Estimated by a model fitted to DFT

* monoclinic ZrO₂, scandium-for-zirconium substitution neighboring a tungsten-for-zirconium substitution: ML-HSE06 hybrid DFT binding energy E_b (Sc_{Zr} (q = -1) + W_{Zr} (q = +1) ⇌ (Sc_{Zr}–W_{Zr}) (q = 0), isolated defects minus complex) 0.31 eV
* HfO2 (Pca21), Lu on Hf's site next to Lu on Hf's site: surrogate HSE06 hybrid DFT binding energy E_b (Lu_{Hf} (q = +1) + Lu_{Hf} (q = +1) ⇌ (Lu_{Hf}–Lu_{Hf}) (q = +2), isolated defects minus complex) 0.69 eV
* cubic BN, fluorine-for-nitrogen substitution neighboring the lithium interstitial: ML-estimated HSE06 hybrid DFT binding energy E_b (F_{N} (q = 0) + Liᵢ (q = +1) ⇌ (F_{N}–Liᵢ) (q = +1), isolated defects minus complex) 1.12 eV
* HfZrO4 (Pc), vacancy of Zr next to interstitial O, an ordered alloy: estimated HSE06 hybrid DFT binding energy E_b (V_{Zr} (q = -4) + Oᵢ (q = -2) ⇌ (V_{Zr}–Oᵢ) (q = -6), isolated defects minus complex) -0.12 eV